Throughout this document, values are a machine-learned model's estimates of what the named functional would produce, not calculations or measurements. Some random noise has been added.

Based on ML-predicted r2SCAN, the segregation energy (negative when the best interface site is more stable than a site inside the semiconductor) for the Pt_i defect at the junction of Ti5Si3 and Ge(110) (remark: an idealized interface) is estimated at -2.4 eV.
System: Zn at an interstitial site at the interface between Er and Si(001) (remark: an idealized interface); functional: ML-predicted r2SCAN; bulk-to-interface transfer energy (dopant energy at the best interface site minus that in the semiconductor): about -3.5 eV.
This section concerns the Ru_i defect at the Ge(111) face beneath a layer of Sn (remark: an idealized interface), whose segregation energy per dopant atom in ML-predicted r2SCAN is -1.90 eV.
With ML-predicted r2SCAN, the interface segregation energy for interstitial Zn at the Si(001) face beneath a layer of amorphous Y0.6B0.4O1.5 (remark: an idealized interface; a learned potential made the glass) is -0.4 eV.
According to ML-predicted r2SCAN, the interface segregation energy (lowest-energy interface site minus semiconductor bulk site) for substitutional Zn on the Si site at the boundary between Si(111) and a film of IrGe (remark: an idealized interface) equals -1.35 eV.
According to ML-predicted r2SCAN, the best-site segregation energy for an interface between Hf3Si2 and Si(111) containing a single In atom replacing Si (remark: an idealized interface) equals about -0.8 eV.
In the case of a single Ti interstitial at the junction of NiSi2 and Ge(110) (remark: an idealized interface), the best-site segregation energy (interface minus semiconductor interior) from ML-predicted r2SCAN is about -3.3 eV.
Note that the ML-predicted r2SCAN segregation energy per dopant atom for the Ta_i defect at the boundary between Si(001) and a film of GdSi2 (remark: an idealized interface) is -2.81 eV.
For the minimum segregation energy (interface minus semiconductor interior, at the most favourable site) of interstitial Mo at the Si(001) face beneath a layer of ScGe (CrB type) (remark: an idealized interface), ML-predicted r2SCAN yields about -2.6 eV.
The ML-predicted r2SCAN number for the minimum segregation energy (interface minus semiconductor interior, at the most favourable site) of P on a host lattice site at the boundary between Si(110) and a film of V3Sn (relaxed from COD 1540204) (remark: an idealized interface) is -1.0 eV.
The dopant segregation energy (positive if the dopant prefers the semiconductor interior to every interface site) obtained with ML-predicted r2SCAN for a single Sn atom replacing Si at the interface between HfSi (FeB type) and SiGe(001) (remark: an idealized interface) is -0.1 eV.
Property: interface segregation energy; system: the N_Ge substitutional defect at the junction of Hf2Cu and Ge(001) (remark: an idealized interface); ML-predicted r2SCAN value: -4.1 eV.
For the minimum segregation energy (interface minus semiconductor interior, at the most favourable site) of TaPd2 on Ge(110) with the C_Ge substitutional defect at the interface (remark: an idealized interface), ML-predicted r2SCAN yields -0.4 eV.
The ML-predicted r2SCAN data give the segregation energy per dopant atom for one Sn atom in place of a host Si atom placed at the Ti (hcp)-on-Si(001) interface (remark: an idealized interface) as about -0.5 eV.
The ML-predicted r2SCAN functional places the segregation energy (dopant energy at the best interface site minus that inside the semiconductor) for an interstitial Hf atom at the plane of contact between amorphous Nb0.9Ti0.1O2.45 and SiGe(001) (remark: an idealized interface; a learned potential made the glass) at -5.7 eV.
Next is a substitutional N atom where Ta2Co (relaxed from COD 1524529) meets Si(001) (remark: an idealized interface), where ML-predicted r2SCAN puts the segregation energy (best interface site versus semiconductor bulk, negative values favour pile-up) at -2.6 eV.
When In occupying one Si site at the interface that SiGe(110) forms with Gd3Si5 (AlB2 type with ordered vacancies) (remark: an idealized interface) is treated with ML-predicted r2SCAN, the segregation energy is -1.2 eV.
